Task: estimate the ML-r²SCAN+rVV10 result for Ca (001) in contact with TiO2-terminated BaTiO3 (001) (remark: this method failed a lab check).
Answer: work of separation 2.46 J/m²

Q: What does ML-r²SCAN+rVV10 give for the (111) surface plane of CrGe (Cmcm, No. 63)?
A: The work function is 4.47 eV.

Task: estimate the ML-r2SCAN result for non-crystalline 61.6HfO2–25.8La2O3–12.6TiO2 (mol%) (remark: a learned potential made the glass).
Answer: static dielectric constant 22.0

Q: What does ML-r²SCAN+rVV10 give for Zr3Ti2Al4Zn10Ga5 (P-31m)?
A: The predicted band gap is 0.00 eV.